| Crystal | Symmetry | Functional | Remark | Result |
|---|---|---|---|---|
| NbNi3/GaN(0001) | - | ML-r2SCAN with HSE06 band edges | this method failed a lab check | p-type SBH 2.12 eV |
| Co2GaGe2 | P-3m1 | ML-DFT (r2SCAN) | - | mass density 8.19 g/cm3 |